# Neural-network predictions

Within ML-r2SCAN, Cu2RhO2(SeO4) in C2/c is found to have a shear modulus of 41.0 GPa.
Within ML-r2SCAN, Mg2CdBi2 in Cmmm is found to have a formation energy of -0.10 eV/atom.
Within ML-HSE06, Ra2CeTaO6 in C2/m is found to have a predicted E_gap of 2.72 eV.
Ba3O2Cl in P-3m1 was studied in ML-r2SCAN, where its bulk resistivity at room temperature equals 62 micro-ohm cm.
the CaTiO3(001)/Y2C(0001) interface was studied in ML-r2SCAN+rVV10 (remark: this method failed a lab check), where its W_sep equals 2.36 J/m2.
CoZn13 on Ga2AsSb(110) was studied in ML-r2SCAN, where its γ_int equals 0.68 J/m2.
Pm-3m FeCo(110) on Fm-3m Li2Te(110) was studied in ML-r2SCAN+rVV10 with HSE06 band edges (remark: this method failed a lab check), where its Ec − EF at the interface equals 0.77 eV.
La2BePdO6 in Cm was studied in ML-r2SCAN+U, where its hole effective mass equals 3.23 mₑ.